| Formula | Symmetry | System | Functional | Result |
|---|---|---|---|---|
| Cs3UF7 | Cm | at 300 K | ML-r²SCAN+U | isotopically pure lattice thermal conductivity 0.69 W m⁻¹ K⁻¹ |
| C2H7NS | Cc | T = 300 K | ML-DFT (r2SCAN) | isotopically pure lattice thermal conductivity 1.51 W m⁻¹ K⁻¹ |
| Ag3As2C3Cl2O14 | P2_1/c | - | ML-DFT (r2SCAN) | r2SCAN-BTE orientationally averaged lattice thermal conductivity at 300 K in the isotopically pure limit 0.69 W m⁻¹ K⁻¹ |
| CrVCs4Si3Br6 | P2_1 | T = 300 K | ML-r²SCAN+U+rVV10 | isotopically pure lattice thermal conductivity 0.41 W m⁻¹ K⁻¹ |